1. SrZnPF (001) (P4/nmm), from the bulk band edges: ML-r2SCAN VBM depth below vacuum 3.81 eV
2. AgC2N2H4S (101) (P-1), from the bulk band edges: ML-r2SCAN+rVV10 VBM depth below vacuum 5.97 eV